Within ML-r2SCAN meta-GGA, non-crystalline In18.6Pb9.5Hf6.3Sn5.1O60.4 (remark: a learned potential made the glass) is found to have a DC dielectric constant of 18.5.

non-crystalline Ti14.7Al11.9Nb7.5O65.9 was studied in ML-r2SCAN meta-GGA (remark: a learned potential made the glass), where its DC dielectric constant equals 19.7.

amorphous Ta73Nb16Bi11 oxide was studied in ML-r2SCAN meta-GGA (remark: a learned potential made the glass), where its DC dielectric constant equals 21.0.

non-crystalline B32.1Ca13.1O41.6N13.1 was studied in ML-r2SCAN meta-GGA (remark: a learned potential made the glass), where its DC dielectric constant equals 7.6.

Within ML-r2SCAN meta-GGA, amorphous In37Si35Te28 oxide (remark: a learned potential made the glass) is found to have a DC dielectric constant of 11.1.

Within ML-r2SCAN meta-GGA, non-crystalline Si27.7Al8.3O56.3N7.7 (remark: a learned potential made the glass) is found to have a DC dielectric constant of 4.99.

non-crystalline Nb20.1La11.8O68.1 was studied in ML-r2SCAN meta-GGA (remark: a learned potential made the glass), where its DC dielectric constant equals 22.6.

Within ML-r2SCAN meta-GGA, non-crystalline bismuth-tellurium-sulfur (36 at.% Bi, 37 at.% Te and 27 at.% S) (remark: a learned potential made the glass) is found to have a DC dielectric constant of 31.8.

non-crystalline Sb5Te2Se3 was studied in ML-r2SCAN meta-GGA (remark: a learned potential made the glass), where its DC dielectric constant equals 39.9.

Within ML-r2SCAN meta-GGA, non-crystalline Si32.3Sr8.6O31.4N27.8 (remark: a learned potential made the glass) is found to have a DC dielectric constant of 8.4.

non-crystalline Hf26.1Al7La1.7O65.2 was studied in ML-r2SCAN meta-GGA (remark: a learned potential made the glass), where its DC dielectric constant equals 17.7.

non-crystalline In29.51Al5.74Zn4.92Ga0.82O59.02 was studied in ML-r2SCAN meta-GGA (remark: a learned potential made the glass), where its DC dielectric constant equals 14.8.

Within ML-r2SCAN meta-GGA, amorphous Al81Mg13La6 oxide (remark: a learned potential made the glass) is found to have a DC dielectric constant of 9.7.

Within ML-r2SCAN meta-GGA, non-crystalline germanium-tellurium-selenium (27 at.% Ge, 37 at.% Te and 36 at.% Se) (remark: a learned potential made the glass) is found to have a DC dielectric constant of 14.8.

Within ML-r2SCAN meta-GGA, non-crystalline Si35.6Hf2.7O32.1N29.6 (remark: a learned potential made the glass) is found to have a DC dielectric constant of 6.87.

non-crystalline Ga36.7Pb4.1O59.2 was studied in ML-r2SCAN meta-GGA (remark: a learned potential made the glass), where its DC dielectric constant equals 12.2.